PO₅ (space group Pbcm) by ML-r2SCAN+rVV10 => hole effective mass along the c axis 7.1 m0
Cs₃Lu₂N₉H₁₈ (space group R3̄c) by ML-DFT (r2SCAN) => hole effective mass along the c axis 4.9 m0
CdKP₃O₉ (space group R3̄) by ML-DFT (r2SCAN) => hole effective mass along the c axis 5.7 m0
Gd₇Si₇B₃SeCl₂₁ (space group P1) by ML-r2SCAN+rVV10 => hole effective mass along the c axis 3.7 m0